Machine-learning estimates, not calculations

## Cmcm BaCu4S3(010) on I-42d AgGaS2(110)
ML-r²SCAN+rVV10 results
ideal work of separation (W_sep): 0.52 J/m²

## CsCl-type HoRh(110)/L12 VRh3(110)
ML-r²SCAN+rVV10 results
ideal work of separation (W_sep): 3.97 J/m²

## TaN(10-11) [P-6m2]/trigonal Ta2C(10-10)
ML-r²SCAN+rVV10 results
ideal work of separation (W_sep): 4.78 J/m²

## hexagonal PtSb(10-11)/δ-TaNi3(010)
ML-r²SCAN+rVV10 results
ideal work of separation (W_sep): 3.6 J/m²

## Pb(001)–ReB2(10−10) (rhenium diboride type) interface
ML-r²SCAN+rVV10 results
remark: this method has passed no lab check, and failed one on pairs that react
separation work: 2.09 J/m²

## cubic GaP(110)/cubic Mg2Si(110)
ML-r²SCAN+rVV10 results
ideal work of separation (W_sep): 1.18 J/m²

## rhombohedral CaSnF6(01-12)/cuprite Cu2O(111)
ML-r²SCAN+rVV10 results
ideal work of separation (W_sep): 0.7 J/m²

## Fm-3m Co2MnGe(100) on P63/mmc Ti2AlN(10-10)
ML-r²SCAN+rVV10 results
ideal work of separation (W_sep): 3.41 J/m²

## 4H SiC(0001)A/rhombohedral NiBr2(0001)
ML-r²SCAN+rVV10 results
ideal work of separation (W_sep): 0.39 J/m²

## La(111)–Si-terminated W5Si3(110) (W5Si3 type) interface
ML-r²SCAN+rVV10 results
remark: this method has passed no lab check, and failed one on pairs that react
separation work: 2.72 J/m²

## CuAu-I-type MnPt(110)/hexagonal Cr2AlC(0001)
ML-r²SCAN+rVV10 results
ideal work of separation (W_sep): 4.84 J/m²

## L12 Ni3Si(100)/cubic ScB12(100)
ML-r²SCAN+rVV10 results
ideal work of separation (W_sep): 4.73 J/m²

## tetragonal Mo2N(001)/Cu3Au-type NbIr3(110)
ML-r²SCAN+rVV10 results
ideal work of separation (W_sep): 4.21 J/m²

## orthorhombic ThSe2(100)/cubic RuTe2(100)
ML-r²SCAN+rVV10 results
ideal work of separation (W_sep): 0.6 J/m²

## orthorhombic Zr3AlN(021)/cubic LiCl(100)
ML-r²SCAN+rVV10 results
remark: this method failed a lab check: work of separation
ideal work of separation (W_sep): 0.71 J/m²

## Pa-3 FeS2(100) on P-3m1 Rb2PtC2(10-10)
ML-r²SCAN+rVV10 results
ideal work of separation (W_sep): 0.46 J/m²

## CaF2-type NiSi2(111)/pyrochlore Bi2Ir2O7(111)
ML-r²SCAN+rVV10 results
ideal work of separation (W_sep): 3.48 J/m²

## I4/mcm Co2B(101) on P4/mmm TiAl(101)
ML-r²SCAN+rVV10 results
ideal work of separation (W_sep): 4.78 J/m²

## tetragonal Ta2Si(101)/hexagonal AlB2(10-11)
ML-r²SCAN+rVV10 results
ideal work of separation (W_sep): 3.6 J/m²

## cubic Ge(100)/cubic SnF3(100)
ML-r²SCAN+rVV10 results
ideal work of separation (W_sep): 0.54 J/m²

## P63/mmc Ti3AlC2(0001) on I-42d ZnSnP2(110)
ML-r²SCAN+rVV10 results
remark: this method failed a lab check: work of separation
ideal work of separation (W_sep): 3.14 J/m²

## Ga(010)–Al2O3(0001) (corundum structure) interface
ML-r²SCAN+rVV10 results
remark: this method failed a lab check: a work of adhesion's change between two substrates
separation work: 0.92 J/m²

## cubic Pd3Sn(110)/cubic GaAs(110)
ML-r²SCAN+rVV10 results
remark: this method failed a lab check: work of separation
ideal work of separation (W_sep): 1.91 J/m²

## SiO2(101) [P41212]/rhombohedral AlF3(10-11)
ML-r²SCAN+rVV10 results
ideal work of separation (W_sep): 2.34 J/m²